Estimates for ideal, clean interfaces

VTc(111) (Pm-3m) covered by TiB<sub>2</sub>(10-11) (P6/mmm) by ML-estimated r2SCAN+rVV10 => W<sub>sep</sub> 4.18 J/m2
AlSb(110) (F-43m) covered by Fe<sub>3</sub>Al<sub>2</sub>Si<sub>4</sub>(010) (Cmcm) by ML-estimated r2SCAN+rVV10 (remark: this method failed a lab check: work of separation) => W<sub>sep</sub> 1.69 J/m2
Sc<sub>5</sub>Si<sub>3</sub>(10-10) (P6<sub>3</sub>/mcm) covered by Ti<sub>2</sub>GaN(0001) (P6<sub>3</sub>/mmc) by ML-estimated r2SCAN+rVV10 => W<sub>sep</sub> 3.94 J/m2
Zr<sub>3</sub>Ge(100) (P4<sub>2</sub>/n) covered by TiAl(110) (P4/mmm) by ML-estimated r2SCAN+rVV10 => W<sub>sep</sub> 3.03 J/m2
P-6m2 TaN(11-20) on P63/mmc SrAgP(0001) by ML-estimated r2SCAN+rVV10 (remark: this method failed a lab check: work of separation) => W<sub>sep</sub> 2.21 J/m2
CoGe(100) (C2/m) covered by Cu<sub>3</sub>Sn(100) (Pmmn) by ML-estimated r2SCAN+rVV10 => W<sub>sep</sub> 2.49 J/m2
AlGaN<sub>2</sub>(110) (Pmc2<sub>1</sub>) [wurtzite (10-10)] covered by ThSiO<sub>4</sub>(110) (I4<sub>1</sub>/amd) by ML-estimated r2SCAN+rVV10 => W<sub>sep</sub> 1.26 J/m2
BiOCl(001) (P4/nmm) covered by Co<sub>2</sub>Al<sub>9</sub>(001) (P2<sub>1</sub>/c) by ML-estimated r2SCAN+rVV10 (remark: this method failed a lab check: work of separation) => W<sub>sep</sub> 0.47 J/m2